Rough figures, taken from calculations and perturbed at random.

The energy change on moving the impurity from the main interface site to the As site in the first atomic layer of In$_{0.5}$Al$_{0.5}$As obtained with approximate r²SCAN for substitutional Te on the As or P site at the In$_{0.5}$Al$_{0.5}$As/InP(001) heterointerface (at a coverage of 1.43 × 10¹⁴ atoms cm⁻²) is 0.03 eV.
The ΔE (substituting for Si in bulk Si$_{0.25}$Ge$_{0.75}$, relative to the main interface site) that approximate HSE06 assigns to substitutional Ga on Ge or Si sites at the Ge/Si$_{0.25}$Ge$_{0.75}$(001) interface (at a coverage of 1.59 × 10¹⁴ atoms cm⁻²) (remark: the alloy is an ordered stand-in) is about 0.11 eV.
Applied to the Si/Si$_{0.75}$Ge$_{0.25}$(001) heterostructure with Se replacing an interfacial Ge or Si atom (at a coverage of 1.66 × 10¹⁴ atoms cm⁻²) (remark: the alloy is an ordered stand-in), approximate r²SCAN gives the ΔE (substituting for Ge in bulk Si$_{0.75}$Ge$_{0.25}$, relative to the main interface site) as about -0.04 eV.
Approximate r²SCAN | substitutional Si on the Al or In site at the In$_{0.5}$Al$_{0.5}$As/InP(001) heterointerface (at a coverage of 1.43 × 10¹⁴ atoms cm⁻²) | energy at the In site in the seventh atomic layer of InP relative to the main interface site | 0.1 eV
Property: energy of an interstitial in bulk Si$_{0.75}$Ge$_{0.25}$ relative to the main interface site; system: Br_i at the Si$_{0.75}$Ge$_{0.25}$/Si(110) heterointerface (at a coverage of 1.19 × 10¹⁴ atoms cm⁻²) (remark: another sort of site lies lower; the alloy is an ordered stand-in); approximate r²SCAN value: -0.09 eV.
Checked the approximate r²SCAN energy change on moving the impurity from the main interface site to the Si site in the first atomic layer of Si$_{0.75}$Ge$_{0.25}$ for the Si/Si$_{0.75}$Ge$_{0.25}$(001) heterostructure with Mg replacing an interfacial Ge or Si atom (at a coverage of 1.66 × 10¹⁴ atoms cm⁻²) (remark: the alloy is an ordered stand-in) and got about 0.1 eV.
Based on approximate r²SCAN, the energy change on moving the impurity from the main interface site to the In site in the first atomic layer of InP for substitutional Mn on the Al or In site at the In$_{0.5}$Al$_{0.5}$As/InP(001) heterointerface (at a coverage of 1.43 × 10¹⁴ atoms cm⁻²) is estimated at about 0.03 eV.
For substitutional Fe on the Ga or In site at the In$_{0.5}$Ga$_{0.5}$P/GaAs(001) heterointerface (at a coverage of 1.56 × 10¹⁴ atoms cm⁻²), the energy change on moving the impurity from the main interface site to the In site in the first atomic layer of In$_{0.5}$Ga$_{0.5}$P at the approximate r²SCAN level of theory is about 0.06 eV.
The approximate r²SCAN functional places the site energy when replacing germanium in the second atomic layer of Si$_{0.5}$Ge$_{0.5}$, with the main interface site taken as zero for Si$_{0.5}$Ge$_{0.5}$ on Ge(001) with a substitutional C impurity (Ge or Si site) at the interface (at a coverage of 1.55 × 10¹⁴ atoms cm⁻²) (remark: the alloy is an ordered stand-in) at about 0.07 eV.
In approximate r²SCAN, the E$_{rel}$ (replacing As, GaAs atomic layer 3, ref. main interface site) associated with Te in place of As or P at the interface of In0.5Ga0.5P on GaAs(001) (1.56×10¹⁴ per cm²) is about -0.01 eV.
Question: For the GaAs/Ge(001) heterojunction with Si replacing an interfacial Ge atom (at a coverage of 1.55 × 10¹⁴ atoms cm⁻²), what is the energy of the substitutional solute in the first atomic layer on the Ge side, relative to the primary interface site in approximate r²SCAN? Answer: 0.02 eV.
Approximate HSE06 | the GaAs/Ge(001) heterojunction with Sb replacing an interfacial Ge atom (at a coverage of 1.55 × 10¹⁴ atoms cm⁻²) | substitutional impurity energy in the third atomic plane of germanium, referenced to the principal interface site | about 0.0 eV
The ΔE (substituting for In in bulk InP, relative to the main interface site) for substitutional Be on the Al or In site at the In$_{0.5}$Al$_{0.5}$As/InP(001) heterointerface (at a coverage of 1.43 × 10¹⁴ atoms cm⁻²), according to approximate r²SCAN, is about 0.12 eV.
For reference, the approximate r²SCAN energy of an interstitial in bulk Al$_{0.5}$Ga$_{0.5}$As relative to the main interface site for an interstitial copper atom at the interface of Al$_{0.5}$Ga$_{0.5}$As grown on (001)-oriented GaAs (at a coverage of 1.56 × 10¹⁴ atoms cm⁻²) is about -0.07 eV.
Entry for As in place of Ge or Si at the interface of Ge on Si0.25Ge0.75(001) (1.59×10¹⁴ per cm²) (remark: the alloy is an ordered stand-in): approximate HSE06 ΔE (substituting for Ge in bulk Si$_{0.25}$Ge$_{0.75}$, relative to the main interface site) = 0.0 eV.
The table lists the approximate HSE06 solute energy relative to the main interface site (Ge site, second atomic layer on the Ge side) for Pb in place of Ge or Si at the interface of Ge on Si(001) (1.69×10¹⁴ per cm²) as 0.02 eV.
The ΔE (substituting for Ga in bulk In$_{0.25}$Ga$_{0.75}$N, relative to the main interface site) obtained with approximate HSE06 for substitutional Zn on the Ga or In site at the In$_{0.25}$Ga$_{0.75}$N/GaN(0001) heterointerface (at a coverage of 2.85 × 10¹⁴ atoms cm⁻²) is -0.10 eV.
